Estimates from a network trained on simulations (not first-principles results).

* IrGe on AlGaAs2(110): ML-DFT (r2SCAN) interfacial energy γ 0.88 J/m²
* ScCu on SiGe(110): ML-r2SCAN with HSE06 band edges (remark: this method failed a lab check) n-type barrier height 0.47 eV
* trigonal Sm2AuZn7 in No. 156: ML-DFT (r2SCAN) free-carrier plasma frequency 3.92 eV
* double-layer V3Br8: ML-r2SCAN+rVV10 (remark: this method failed a lab check) work of adhesion (W_ad) 0.215 J/m²
* orthorhombic Rb2Pu2Zn4Te6S3 in No. 63: ML-DFT (r2SCAN) r2SCAN-BTE orientationally averaged lattice thermal conductivity at 300 K in the isotopically pure limit 0.75 W m-1 K-1
* monoclinic Zn2Al2Se5 in No. 4: ML-hybrid DFT (HSE06) estimated band-gap energy 3.14 eV
* monoclinic SmTaS4 in No. 13: ML-r2SCAN+rVV10, averaged at 300 K direction-averaged hole mass 0.82 m0
* hexagonal Zr2AsS in No. 194: ML-DFT (r2SCAN) intrinsic resistivity at 300 K 45.3 uOhm cm